# Predictions of a model fitted to DFT for materials that may not exist

Within ML-DFT-r2SCAN, InP3 on In2AsP(110) is found to have an interfacial energy γ of 0.81 J/m2.
a La3In/silicon (001) Schottky junction was studied in ML-DFT-r2SCAN, where its interfacial energy γ equals -0.83 J/m2.